At the ML-r2SCAN+rVV10 level, rhombohedral K₆CdAs₂Se in R3̄m, rhombohedral shows a hole effective mass mh* of 5.5 m₀.

At the ML-r2SCAN, averaged at 300 K, over all directions level, orthorhombic Cu₂MgGeTeS₃ in Pmn2₁, orthorhombic shows a mean hole effective mass mh* of 0.84 m₀.

At the ML-r2SCAN+rVV10 level, orthorhombic K₆H₄Te in Cmcm, orthorhombic shows a hole effective mass mh* of 4.2 m₀.

At the ML-r2SCAN+U level, tetragonal Mg₃₀CrVO₃₂ in P4/mmm, tetragonal shows a hole effective mass mh* of 35 m₀.

According to ML-DFT-r2SCAN, triclinic PZT 75/25 (Pb₄Zr₃TiO₁₂) in P1, triclinic has a hole effective mass mh* of 0.89 m₀.

At the ML-r2SCAN+rVV10 level, orthorhombic NaInSeS in I2₁2₁2₁, orthorhombic shows a hole effective mass mh* of 0.93 m₀.

At the ML-r2SCAN+rVV10 level, Sr4PbAs4 in P-43n shows a hole effective mass mh* of 0.98 m₀.

According to ML-r2SCAN+U, triclinic MgV₄O₈F₄ in P1, triclinic has a hole effective mass mh* of 10.6 m₀.

At the ML-DFT-r2SCAN level, trigonal Sr₂Cu₂TeSF₂ in P3, trigonal shows a hole effective mass mh* of 0.97 m₀.

At the ML-r2SCAN+rVV10 level, triclinic Cs₂ThBr₅Cl in P1, triclinic shows a hole effective mass mh* of 3.4 m₀.

At the ML-DFT-r2SCAN level, orthorhombic Pb₅(PO₄)₃I in Fdd2, orthorhombic shows a hole effective mass mh* of 1.90 m₀.

At the ML-r2SCAN+U level, tetragonal Cs₂AgF₆ in I4/mmm, tetragonal shows a hole effective mass mh* of 14.4 m₀.

According to ML-r2SCAN+U, orthorhombic ZnNiCl₄ in Imma, orthorhombic has a hole effective mass mh* of 2.34 m₀.

According to ML-DFT-r2SCAN, triclinic CaCu(SeO₄)₂ in P1̄, triclinic has a hole effective mass mh* of 9.4 m₀.

At the ML-DFT-r2SCAN level, Cu3CdSi4O12 in Im-3 shows a hole effective mass mh* of 5.3 m₀.

According to ML-HSE06 with spin-orbit coupling where it matters, averaged at 300 K, over all directions, triclinic Na₂Tl₂Pb₅Cl₁₄ in P1, triclinic has a direction-averaged hole mass from HSE06 of 1.50 m₀.